Estimates for ideal, clean interfaces

1. Immm Ti3B4(001) on Fd-3m ZnGa2O4(111): surrogate r2SCAN+rVV10 (remark: this method failed a lab check: work of separation) work of separation 3.11 J/m²
2. F-43m GaSb(110) on F-43m YNiSb(110): surrogate r2SCAN+rVV10 work of separation 1.88 J/m²
3. TiN(001) on Pt-ended PtCoO2(0001) (delafossite structure): surrogate r2SCAN+rVV10 (remark: this method has passed no lab check, and failed one on pairs that react) work of separation 3.89 J/m²
4. orthorhombic Ni2Ge(100) grown on orthorhombic Nb5B6(010): surrogate r2SCAN+rVV10 work of separation 4.14 J/m²
5. hexagonal AgAlO2(10-10) grown on tetragonal Cu2ZnGeSe4(101): surrogate r2SCAN+rVV10 work of separation 0.66 J/m²
6. tetragonal AgGaS2(101) grown on orthorhombic Ca2SnO4(111): surrogate r2SCAN+rVV10 work of separation 1.27 J/m²
7. orthorhombic BiTi8O7(010) grown on cubic Ir2P(100): surrogate r2SCAN+rVV10 work of separation 3.83 J/m²
8. Pb(111) deposited on BeO(11−20): surrogate r2SCAN+rVV10 (remark: this method failed a lab check: a work of adhesion's change between two substrates) work of separation 0.37 J/m²
9. cubic PbTe(110) grown on cubic FeSi(100): surrogate r2SCAN+rVV10 work of separation 1.52 J/m²
10. monoclinic CuAl(10-1) grown on tetragonal NbP(101): surrogate r2SCAN+rVV10 work of separation 2.69 J/m²
11. Pm-3m YbIn(110) on Pm-3m TiIr3(111): surrogate r2SCAN+rVV10 work of separation 3.25 J/m²
12. Y(0001) deposited on Zr-terminated CaZrO3(010): surrogate r2SCAN+rVV10 (remark: this method failed a lab check: a work of adhesion's change between two substrates) work of separation 1.91 J/m²
13. cubic Ni3Si(110) grown on cubic AlSb(110): surrogate r2SCAN+rVV10 (remark: this method failed a lab check: work of separation) work of separation 3.07 J/m²
14. Pnma PdSi(111) on P63/mmc MoS2(0001): surrogate r2SCAN+rVV10 (remark: this method failed a lab check: work of separation) work of separation 0.77 J/m²
15. hexagonal Nb2GaC(0001) grown on tetragonal SrWO4(101): surrogate r2SCAN+rVV10 (remark: this method failed a lab check: work of separation) work of separation 1.11 J/m²
16. orthorhombic Ca2Sn(001) grown on hexagonal MoTe2(0001): surrogate r2SCAN+rVV10 work of separation 0.6 J/m²
17. hexagonal Ni3N(0001) grown on cubic MgPd(111): surrogate r2SCAN+rVV10 work of separation 3.37 J/m²
18. hexagonal Lu(0001) grown on orthorhombic InS(010): surrogate r2SCAN+rVV10 (remark: this method failed a lab check: work of separation) work of separation 3.17 J/m²
19. Pm-3m SrTl(111) on Pm-3m YPd3(111): surrogate r2SCAN+rVV10 work of separation 2.43 J/m²
20. P42/mnm MnF2(100) on Pmmm KAuO2(010): surrogate r2SCAN+rVV10 work of separation 0.25 J/m²
21. cubic TiN(100) grown on cubic PbSe(100): surrogate r2SCAN+rVV10 (remark: this method failed a lab check: work of separation) work of separation 0.85 J/m²
22. hexagonal Os(10-11) grown on cubic YRh2(100): surrogate r2SCAN+rVV10 work of separation 4.51 J/m²
23. Pmmn Cu3Sn(021) on Pnma Ni2Si(101): surrogate r2SCAN+rVV10 work of separation 2.82 J/m²
24. P4/mmm MnPd(001) on Pm-3m NbRh3(111): surrogate r2SCAN+rVV10 work of separation 4.26 J/m²
25. tetragonal CdZnTe2(112) [zincblende (110)] grown on orthorhombic Rb2ZnCl4(010): surrogate r2SCAN+rVV10 work of separation 0.31 J/m²
26. tetragonal Nb4N5(001) grown on SnSe(010) (Cmcm): surrogate r2SCAN+rVV10 (remark: this method failed a lab check: work of separation) work of separation 0.87 J/m²
27. cubic PaIr3(100) grown on cubic TiN(100): surrogate r2SCAN+rVV10 work of separation 2.81 J/m²
28. orthorhombic ZrSi2(001) grown on cubic FeS2(100): surrogate r2SCAN+rVV10 (remark: this method failed a lab check: work of separation) work of separation 1.54 J/m²
29. tetragonal NbAs(001) grown on rhombohedral Ni3C(10-14): surrogate r2SCAN+rVV10 work of separation 4.85 J/m²
30. monoclinic Nb6C5(021) grown on cubic LaCd(100): surrogate r2SCAN+rVV10 work of separation 3.07 J/m²
31. rhombohedral Sb(0001) grown on monoclinic In2Ge2O7(010): surrogate r2SCAN+rVV10 (remark: this method failed a lab check: work of separation) work of separation 0.61 J/m²
32. tetragonal MoB(001) grown on trigonal CaCd2Sb2(10-11): surrogate r2SCAN+rVV10 (remark: this method failed a lab check: work of separation) work of separation 1.31 J/m²